The numbers that follow are not calculations or measurements: all are machine-learned estimates of what the specified method would give. Some random noise has been added.

Here the binding energy for substitutional Y on the Ge site immediately neighbouring a vacant O site in rutile GeO2 (remark: all defects neutral) is given by ML-HSE06 as 2.7 eV.
The ML-HSE06 value of the defect-pair binding energy for one Fe atom in an interstitial position directly beside Bi occupying one Ge site in rutile GeO2 (remark: all defects neutral) is about 0.6 eV.
Using ML-HSE06, we find that the pair dissociation energy (energy needed to split the neutral pair into isolated neutral defects) for Be at a site normally held by W and the H-on-Se substitution side by side in bulk 2H-WSe2 is 1.42 eV.
Using ML-HSE06, we find that the defect-pair binding energy (all species neutral, positive for attraction) for a defect pair in Sc2O3 with one H atom in an interstitial position next to the Se_O substitutional defect is 0.0 eV.
For a vacancy left by a missing P atom in the first coordination shell of vanadium at a site normally held by Ga in zinc-blende GaP, the binding energy (neutral pair relative to its separate neutral parts, positive if bound) at the ML-HSE06 level of theory is 1.3 eV.
The ML-HSE06 result for the pairwise binding energy of Ga on the In sublattice next to C at a site normally held by O in bixbyite In2O3 (remark: all defects neutral) is about 0.7 eV.
Based on ML-HSE06, the association energy (energy released on pairing, with all species neutral) for a complex of a single Ag interstitial and substitutional N on the Sb site at nearest-neighbour separation in GaSb (F-43m) is estimated at 0.8 eV.
The predicted defect binding energy (pair and separate parts all uncharged, positive means bound) for interstitial vanadium next to one Cl atom in place of a host As atom in In0.5Ga0.5As, with In and Ga in alternate (001) planes (the real alloy is mostly random), using ML-HSE06, is 1.02 eV.
The ML-HSE06 prediction for the defect-pair binding energy (all species neutral, positive for attraction) of F at an interstitial site and Na substituting for Ga side by side in GaSb is 1.0 eV.
The short answer is that the ML-HSE06 defect-defect binding energy for the 1NN complex of a single Hf interstitial with a vacancy on the As sublattice in zinc-blende AlAs (remark: all defects neutral) is 2.5 eV.
Property: pair binding energy; system: substitutional Bi on the As site directly beside an interstitial Cl atom in BAs (remark: all defects neutral); ML-HSE06 value: 0.73 eV.
In this work, the binding energy (neutral pair relative to its separate neutral parts, positive if bound) for rutile GeO2 containing Co on the Ge sublattice and a vacancy on the O sublattice as nearest neighbours at the ML-HSE06 level is about 2.22 eV.
Next is Cu on the In sublattice and one B atom in an interstitial position side by side in InP (F-43m), where ML-HSE06 puts the defect binding energy (pair and separate parts all uncharged, positive means bound) at 2.7 eV.
